Surrogate-model predictions

Al3Sc(111)/rock salt-structured TiC(001) | ML-predicted r²SCAN+rVV10 (remark: this method has passed no lab check, and failed one on pairs that react) | work of separation: 2.3 J/m²